Approximate values from a learned model for possibly hypothetical materials (not calculations):

Calculations on a rhombohedral HgIn(011̄2)/cubic MgAl₂O₄(110) junction with ML-r2SCAN+rVV10 yield an interface dipole of 0.3 eV. With ML-r2SCAN+rVV10, we obtain for a cubic Ge(110)/orthorhombic SrBi₂Ta₂O₉(100) junction an interface dipole of -0.6 eV. Calculations on a cubic MgAu(100)/cubic La₂O₃(110) junction with ML-r2SCAN+rVV10 yield an interface dipole of 2.6 eV. Calculations on a tetragonal BaO₂(110)/GaSe(0001) [P6₃/mmc] junction with ML-r2SCAN+rVV10 yield an interface dipole of -0.5 eV. Calculations on a cubic CaO(100)/monoclinic YNbO₄(010) junction, lattice match 2 with ML-r2SCAN+rVV10 yield an interface dipole of -1.6 eV. With ML-r2SCAN+rVV10, we obtain for Fm-3m Li2O(111) on Cmce Ba2PdF6(100) an interface dipole of -0.9 eV. With ML-r2SCAN+rVV10, we obtain for a hexagonal Ru(101̄0)/cubic TiNiSn(110) junction, lattice match 2 an interface dipole of 0.5 eV. With ML-r2SCAN+rVV10, we obtain for a face-centered cubic Pt(111)/orthorhombic Ge₂ON₂(110) junction an interface dipole of 0.2 eV. Calculations on a rhombohedral MgCO₃(101̄4)/monoclinic Gd₃BiO₃(100) junction with ML-r2SCAN+rVV10 yield an interface dipole of -0.1 eV. Calculations on a B1 LiF(100)/orthorhombic ZnAs(010) junction with ML-r2SCAN+rVV10 yield an interface dipole of -0.6 eV. With ML-r2SCAN+rVV10, we obtain for a B1 LiF(100)/cubic GaSb(111)A junction an interface dipole of -1.0 eV. Calculations on Fm-3m CaS(100) on I-42d ZnSiAs2(101), fit 2 with ML-r2SCAN+rVV10 yield an interface dipole of -1.0 eV. Calculations on an orthorhombic CaSnO₃(010)/cubic SrTiO₃(100) junction with ML-r2SCAN+rVV10 yield an interface dipole of -0.7 eV. Calculations on a H-phase Ti₂AlN(0001)/stannite-type Cu₂CdSnTe₄(101) junction with ML-r2SCAN+rVV10 yield an interface dipole of 0.1 eV. Calculations on a hexagonal ZnO(112̄0)/cubic C(111) junction, lattice match 2 with ML-r2SCAN+rVV10 yield an interface dipole of -0.6 eV. With ML-r2SCAN+rVV10, we obtain for a trigonal CaO₂H₂(0001)/zircon GdVO₄(100) junction an interface dipole of -1.6 eV.